Neural-network predictions for possibly hypothetical materials

| compound | symmetry | case | theory | remark | result |
|---|---|---|---|---|---|
| LiTlSe (001) surface | P4/nmm | - | ML-PBEsol | - | VBM depth below vacuum 4.12 eV |
| GeWCd₆ | P6̄m2 | - | ML-r2SCAN | - | formation energy from the elements 0.22 eV/atom |
| Cs₃Zr₂I₉ | P6₃/mmc | - | ML-r2SCAN+rVV10 and HSE06 | - | ε(0) 7.9 |
| RbBaPO₄ (001) surface | Pnma | from the bulk band edges | ML-r2SCAN | - | VBM depth below vacuum 4.54 eV |
| Ge₄₃S₃₆Te₂₁ glass | - | - | ML-r2SCAN with HSE06's shift | a learned potential made the glass; this method failed a lab check | estimated optical band gap (Tauc) 0.84 eV |
| BaV₃O₇ | Pmmn | - | ML-HSE06, on the structure from r2SCAN+U | - | high-frequency dielectric constant 3.60 |
| CaMoO₄ | I4₁/a | Mn-on-Mo substitution (Mn_Mo) | ML-HSE06 | further charges may be stable | (0/−) CTL above the VBM 2.14 eV |
| CrO₂ (111) surface | C2/c | from the bulk band edges | ML-HSE06 | - | VBM depth below vacuum 7.80 eV |